Estimates, from a fitted model

Columns: ML-estimated formation enthalpy [eV/atom]; ML-estimated total thermal conductivity [W/(m K)]
Mn$_4$Ge$_2$PbO$_{10}$, -1.94 2.6
Ni$_3$Re, -0.02 37
SrLiCaTaSe5, -1.57 0.8
Ba$_{1.6758}$Ca$_{0.0882}$H$_{2.529}$I, -1.10 1.5
BiAs$_3$O$_9$, -1.38 2.4
Co2InTi, -0.35 28
Mn$_3$Sn$_7$, -0.06 10
N$_{15}$Si$_4$, -0.02 26
Co$_3$PO$_5$F, -1.96 3.5
V$_{0.97}$Nb$_{0.03}$S$_{1.043}$, -1.14 6.0
OBrN (R3m, no. 160), 0.09 2.2
Fe$_{0.23}$Ir$_{0.77}$O$_2$ (P4$_2$/mnm, no. 136), -1.01 45
C5Sc11, -0.64 13
TmSCl, -2.48 3.6
rubidium tetrachloroplatinate(II) (Rb2PtCl4), -1.58 0.9
MnRu$_2$O$_4$, -1.38 6.9
Ru$_2$Mg (Fd$\bar{3}$m, no. 227), -0.01 17
PrCs, 0.09 4.3
Au$_2$TbK$_2$Cs$_3$Br$_{14}$, -1.42 0.37
CdSe2O2F10, -1.69 1.1
AgCd$_3$Cl$_7$, -1.22 0.77
FeRbBr$_4$, -1.17 1.0
Si$_{1.96}$V$_{0.04}$O$_3$, -2.78 9
Ge$_3$Cl$_7$, -0.95 1.1
Mn$_3$N$_{1.55}$Pt$_{0.4}$, -0.44 10
ScAgF$_4$, -3.20 1.5
Cs0.95Ni2Se1.94S0.06, -0.65 3.1
Ce2MnGa3, -0.59 2.8
Sn$_{0.5}$Al$_{0.5}$O$_2$, -2.51 18
BaGa (Fdd2), -0.45 2.1
ErAsO$_4$, -2.72 9
SrZn3, -0.23 19